Properties predicted by machine learning for real and hypothetical materials (not simulated directly):

Task: estimate the ML-r2SCAN+rVV10 result for Pm-3n Nb3Pt(111) on Fm-3m NiSi2(110) (remark: this method failed a lab check).
Answer: work of separation 3.84 J/m²

Task: estimate the ML-HSE06 hybrid DFT result for N_O in ErBi2O4Cl [P4/mmm] (remark: further charges may be stable; 4f levels left out).
Answer: transition level above valence band (0/-1) 1.34 eV

Q: What does ML-r2SCAN meta-GGA give for YPt3 on AlP(001)?
A: The interface energy is 0.27 J/m².

Task: estimate the ML-r2SCAN meta-GGA result for the (211) HfBi2 surface [Pnnm].
Answer: work function 4.21 eV

Q: What does ML-r2SCAN meta-GGA give for the (131) ordered Al0.25Ga0.75Fe2 surface [Amm2]?
A: The surface energy is 1.78 J/m2.

Q: What does ML-r2SCAN meta-GGA give for Sc5In5Au4Se2 [Cmm2]?
A: The phonon-limited resistivity at 300 K is 56 μΩ cm.

Task: estimate the ML-HSE06 hybrid DFT result for CsCeP2Se6 [P21/c].
Answer: predicted band gap 3.14 eV

Task: estimate the ML-HSE06 + spin-orbit coupling result for the In0.75Ga0.25As0.8125P0.1875–In0.375Al0.625As0.4375Sb0.5625 heterointerface, strained to In0.875Al0.125As (001) (remark: this method failed a lab check).
Answer: electron barrier from the first layer into the second 1.00 eV

Q: What does ML-r2SCAN+U+rVV10 give for Ba2Ti3O8 [C2/m]?
A: The formation energy is -3.35 eV/atom.

Task: estimate the ML-r2SCAN+rVV10 with HSE06 band edges result for a VS4 (11-1) (C2/c)/InSb (110) (F-43m) heterostructure.
Answer: valence offset (film less substrate) -0.88 eV

Q: What does ML-r2SCAN meta-GGA give for Sr2CrN3 [Im-3m]?
A: The plasma frequency is 1.76 eV.

Q: What does ML-r2SCAN meta-GGA give for NiIn2As2O7 [R32] (remark: without LO-TO splitting)?
A: The highest zone-center phonon frequency is 828 cm-1.